ML estimates for known or invented materials (not calculations):

crystal & method & remark & Schottky barrier Φn [eV] \\
\hline
Fe (110) (Im-3m)/SnO (001) (P4/nmm) & ML-r2SCAN+rVV10 with HSE06 band edges & this method failed a lab check & -0.13 \\
Ti9Se2 (010) (Pbam)/PtS (101) (P42/mmc) & ML-r2SCAN+rVV10 with HSE06 band edges & this method failed a lab check & 0.72 \\
Fm-3m PtIn2(111) on C2/m As2Te3(100) & ML-r2SCAN+rVV10 with HSE06 band edges & this method failed a lab check & 0.17 \\
TiAl3 (112) (I4/mmm)/ZnSiAs2 (100) (I-42d) & ML-r2SCAN+rVV10 with HSE06 band edges & this method failed a lab check & 1.16 \\
ZrAl3 (101) (I4/mmm)/GaP (110) (F-43m) & ML-r2SCAN+rVV10 with HSE06 band edges & this method failed a lab check & 1.16 \\
Cu (110) (Fm-3m)/CsBr (110) (Pm-3m) & ML-r2SCAN+rVV10 with HSE06 band edges & this method failed a lab check & 2.13 \\
CoAl (100) (Pm-3m)/CaSe (100) (Fm-3m) & ML-r2SCAN+rVV10 with HSE06 band edges & this method failed a lab check & 0.57 \\
W (111) (Pm-3n)/Bi2Te3 (0001) (R-3m) & ML-r2SCAN+rVV10 with HSE06 band edges & this method failed a lab check & -0.53 \\
P-6m2 NbN(10-10) on Fm-3m SrTe(100), fit 2 & ML-r2SCAN+rVV10 with HSE06 band edges & this method failed a lab check & 2.12 \\
Pd2Si (10-10) (P-62m)/MgGeP2 (001) (I-42d) & ML-r2SCAN+rVV10 with HSE06 band edges & this method failed a lab check & 1.24 \\
LaSn3 (111) (Pm-3m)/GaSe (0001) (P-6m2), lattice match 2 & ML-r2SCAN+rVV10 with HSE06 band edges & this method failed a lab check & 0.17 \\
YMg (110) (Pm-3m)/InP (110) (F-43m) & ML-r2SCAN+rVV10 with HSE06 band edges & this method failed a lab check & 0.18 \\
V3B2 (110) (P4/mbm)/HgCdTe2 (112) (P-4m2) [zincblende (110)] & ML-r2SCAN+rVV10 with HSE06 band edges & this method failed a lab check & -0.50 \\
HfRu (100) (Pm-3m)/ZrO2 (110) (P21/c) & ML-r2SCAN+rVV10 with HSE06 band edges & this method failed a lab check & 0.92 \\
C2/m NbAs2(001) on P4/nmm ThOS(001) & ML-r2SCAN+rVV10 with HSE06 band edges & this method failed a lab check & -0.21 \\
TiIr3 (100) (Pm-3m)/GaN (11-20) (P63mc) & ML-r2SCAN+rVV10 with HSE06 band edges & this method failed a lab check & 1.24 \\
Cmcm LaRh(010) on Fm-3m ScN(100) & ML-r2SCAN+rVV10 with HSE06 band edges & this method failed a lab check & -0.07 \\
NbAs (001) (I41md)/BeS (110) (F-43m) & ML-r2SCAN+rVV10 with HSE06 band edges & this method failed a lab check & 1.57 \\
R-3m Y2C(0001) on Pna21 MgSiN2(100) & ML-r2SCAN+rVV10 with HSE06 band edges & this method failed a lab check & 2.65 \\
Hf3Ge2 (111) (P4/mbm)/AlO2H (100) (Pnma) & ML-r2SCAN+rVV10 with HSE06 band edges & this method failed a lab check & 2.72 \\
NbSe2 (0001) (P63/mmc)/SnO2 (100) (P42/mnm) & ML-r2SCAN+rVV10 with HSE06 band edges & this method failed a lab check & 0.04 \\
LaCu2 (10-11) (P6/mmm)/DySeI (0001) (R-3m) & ML-r2SCAN+rVV10 with HSE06 band edges & this method failed a lab check; 4f levels left out & 0.26 \\
ZrB2 (0001) (P6/mmm)/MoTe2 (0001) (P63/mmc) & ML-r2SCAN+rVV10 with HSE06 band edges & this method failed a lab check & 0.42 \\
WP2 (021) (Cmc21)/InN (10-10) (P63mc) & ML-r2SCAN+rVV10 with HSE06 band edges & this method failed a lab check & -0.82 \\
Pr (0001) (P63/mmc)/AgLaOS (001) (P4/nmm) & ML-r2SCAN+rVV10 with HSE06 band edges & this method failed a lab check; 4f levels left out & 0.43 \\
Fm-3m Ac(100) on R-3c AlF3(01-12) & ML-r2SCAN+rVV10 with HSE06 band edges & this method failed a lab check & 2.00 \\
Fm-3m Al(110) on R-3m Sr3P2O8(0001) & ML-r2SCAN+rVV10 with HSE06 band edges & this method failed a lab check & 3.17 \\
Rh (110) (Fm-3m)/SrIn2O4 (100) (Pnma) & ML-r2SCAN+rVV10 with HSE06 band edges & this method failed a lab check & 0.71 \\
NbB2 (10-11) (P6/mmm)/AlInP2 (100) (P-4m2) [zincblende (110)] & ML-r2SCAN+rVV10 with HSE06 band edges & this method failed a lab check & 0.83 \\
MnAl (201) (P4/mmm)/YCuS2 (001) (Pnma) & ML-r2SCAN+rVV10 with HSE06 band edges & this method failed a lab check & 0.72 \\
R-3m Sb(0001) on Pmc21 InGaN2(010) [wurtzite (10-10)] & ML-r2SCAN+rVV10 with HSE06 band edges & this method failed a lab check & 0.06 \\
PtIn2 (111) (Fm-3m)/Cu2ZnGeSe4 (001) (I-42m) & ML-r2SCAN+rVV10 with HSE06 band edges & this method failed a lab check & 0.08 \\